ML estimates for materials that may not exist (not simulated directly)

We ran ML-HSEsol on Rb3Be2AsS2 [C2/m] and found that its predicted band gap is 2.5 eV.
We ran ML-r2SCAN meta-GGA on In2Pd8S [P4/mmm] and found that its resistivity at 300 K is 23 μΩ cm.